Machine-learning estimates for materials that may not exist

[ML-r2SCAN+rVV10 with HSE06 band edges] trigonal HfO₂ in P-3m1, nitrogen-for-oxygen substitution (NO) (remark: further charges may be stable): trap level Et − Ev (−1/0) = 2.1 eV
[ML-hybrid DFT (HSE06)] ZrSnTe4 in Cmc21, F on Te's site (remark: further charges may be stable): trap level Et − Ev (0/+1) = 0.6 eV
[ML-r2SCAN+rVV10] wurtz-kesterite Ag₂ZnSiS₄(010)/rhombohedral YOF(0001) interface (remark: this method failed a lab check): work of separation = 0.3 J/m^2
[ML-DFT (r2SCAN)] tetragonal Ir₂Be₂Zn in I4/mmm: bulk modulus K = 219 GPa
[ML-DFT (r2SCAN)] AgBe3F8 in Cm: mh = 9 mₑ
[an ML model of the study of adsorption in HSE06+D4 (starting from r2SCAN's structures)] triclinic VTe₄AsPd₉(001) in P-1: N* adsorption energy ΔE_ads (hybrid DFT, HSE06+D4) = 1.7 eV
[ML-DFT (r2SCAN)] a-Fe₀.₄₈B₀.₂₆Co₀.₂₁Ta₀.₀₅ (remark: a learned potential made the glass): dens. = 8.3 g/cm³
[ML-r2SCAN+rVV10] orthorhombic BaNb₂O₆(021)/HgSnN₂(01-12) [R-3m] interface (remark: this method failed a lab check): work of separation = 0.9 J/m^2
[an ML model of a dielectric-dependent hybrid + spin-orbit coupling] BaSnO3/BiLuO3 on YInO3(001) (remark: this method failed a lab check): barrier height for holes going from the first layer to the second layer = -1.7 eV
[an ML model of a dielectric-dependent hybrid + spin-orbit coupling] β-AlGaO3/β-Al0.75Ga1.25O3 on β-Al1.5Ga0.5O3(010) (remark: this method failed a lab check): barrier height for electrons going from the first layer to the second layer = -0.3 eV
[ML-hybrid DFT (HSE06)] monoclinic Be₂Sn₂As₃P in C2, carbon-for-arsenic substitution (CAs) (remark: further charges may be stable): trap level Et − Ev (−1/0) = 0.0 eV
[ML-hybrid DFT (HSE06)] CuSn5Cl12 in C2/m: estimated E_gap = 1.5 eV
[ML-r2SCAN0] monoclinic MgV₄O₁₀ in P2₁/m (remark: without LO-TO splitting): highest-frequency Γ mode without LO–TO splitting = 1079 cm⁻¹
[ML-DFT (r2SCAN)] cubic Ba₂FeNbO₆ in Fm-3m: optical dielectric constant calculated with r2SCAN = 5.7
[ML-DFT (r2SCAN)] Au₂Ga–Si(111) interface: areal energy density of the interface = 0.3 J/m^2
[ML-r2SCAN+rVV10 with HSE06 band edges] 1L HfSe₂ in contact with VN(100) (remark: this method failed a lab check): barrier height ΦBn = 0.2 eV